Surrogate-model predictions

zinc-blende GaAs, Li_i defect adjacent to the Zr-on-Ga substitution; ML-predicted HSE06; fixed-charge binding energy for Zr_Ga(+1) + Li_i(+1) → Zr_Ga–Li_i(+2) -0.26 eV
wurtzite BeO, substitutional Cd on the Be sublattice beside an Ag_Be substitution; ML-estimated HSE06; energy gain upon Ag_Be(+1) + Cd_Be(+1) → Ag_Be–Cd_Be(+2) -0.28 eV
wurtzite GaN [P63mc], Cl on N's site next to I on N's site; surrogate HSE06; complex binding energy, Cl_N(0) + I_N(0) → Cl_N–I_N(0) 0.14 eV
rhombohedral LaAlO3 [R-3c], In on the Al sublattice and substitutional O on the La site on neighbouring sites; estimated HSE06 (remark: shallow levels aren't counted); thermodynamic charge transition level (+2/+1) from the valence band 0.84 eV
germanium, Zn_Ge substitutional defect next to S at a site normally held by Ge; surrogate HSE06; pair binding energy (S_Ge(+2) + Zn_Ge(-2) → S_Ge–Zn_Ge(0)) 1.73 eV
HfZrO4 [Pc], interstitial B diffusion, ordered ferroelectric, charge +1; ML-predicted HSE06; migration barrier 1.2 eV
beta-Si3N4 [P63/m], Ga-on-Si substitution directly beside one Li atom in an interstitial position; ML-estimated HSE06; fixed-charge binding energy for Ga_Si(-1) + Li_i(-1) → Ga_Si–Li_i(-2) -0.13 eV
α-quartz SiO2 [P3221], B on Si's site next to interstitial vanadium (V, which isn't a vacancy); ML-DFT-HSE06; Eb (isolated defects minus complex) for B_Si⁻ + vanadiumᵢ⁻ ⇌ (B_Si–vanadiumᵢ)²⁻ -0.39 eV
θ-Al2O3, nearest-neighbor pair of the aluminum vacancy and barium on the aluminum site; ML-estimated HSE06; neutral binding energy 2.76 eV
4H-SiC [P63mc], Cl interstitial next to one Mg atom in place of a host Si atom; ML-estimated HSE06 (remark: shallow levels aren't counted); 0/-1 transition level relative to the CBM (downward) 2.26 eV
cuprite Cu2O, C(i)^+4; surrogate r2SCAN; migration energy 1.32 eV
2H-WSe2 [P63/mmc], substitutional C on the W site paired with the O_Se substitutional defect at nearest-neighbour distance; ML-HSE06 (remark: shallow levels aren't counted); E(-1/-2) − E_VBM 1.02 eV
cubic BN, diffusing Ba interstitials in the +2 charge state; ML-predicted r2SCAN; migration barrier 2.34 eV
wurtzite ZnO, carbon substituting for oxygen paired with lutetium replacing a zinc atom; estimated HSE06 (remark: shallow levels aren't counted); +4/+3 level relative to the VBM 0.11 eV
tetragonal SrTiO3 [I4/mcm], complex of substitutional beryllium on the titanium sublattice and iron replacing a titanium atom; ML-estimated HSE06 (remark: shallow levels aren't counted); 0/-1 level relative to the VBM 0.95 eV
zinc-blende GaSb, single Mo atom replacing Ga paired with a single C atom replacing Ga at nearest-neighbour distance; ML-predicted HSE06 (remark: shallow levels aren't counted); thermodynamic +1/0 level above the valence band 0.41 eV
quartz-type GeO2, single Fe atom replacing Ge in the first coordination shell of a vacancy left by a missing Ge atom; ML-estimated HSE06 (remark: shallow levels aren't counted); transition level above valence band (-1/-2) 3.89 eV
ZnSe [F-43m], iron hopping via vacancies, zinc-blende, on Zn's site, paired with a vacancy of Zn, charge -2; surrogate HSE06; migration barrier 1.37 eV
β-Ga2O3 [C2/m], C on O's site next to Mo on Ga's site; ML-estimated HSE06 (remark: shallow levels aren't counted); E(+5/+4) − E_VBM 1.59 eV
orthorhombic Si2N2O, C on the N sublattice as a nearest neighbour of the Te_N substitutional defect; ML-estimated HSE06; binding energy (positive if they attract) (C_N(0) + Te_N(+2) → C_N–Te_N(+2)) 0.91 eV
ZrO2 [P42/nmc], Te hopping via vacancies, tetragonal, on O's site, paired with a vacancy of O, charge -2; surrogate r2SCAN; kinetic barrier to long-range diffusion 3.97 eV
rutile SnO2, diffusing Br interstitials, q = +1; ML-estimated HSE06; kinetic barrier to long-range diffusion 0.53 eV
InGaZnO4 [P2/m], As substituting for In adjacent to a single O vacancy, an ordered alloy; surrogate HSE06; binding energy (positive if they attract) (As_In(0) + v_O(+2) → As_In–v_O(+2)) 0.95 eV
diamond cubic Si [Fd-3m], Ga at a site normally held by Si and the Ag_Si substitutional defect on neighbouring sites; ML-estimated HSE06; binding energy (positive if they attract) (Ag_Si(+1) + Ga_Si(-1) + h⁺ → Ag_Si–Ga_Si(+1)) 1.28 eV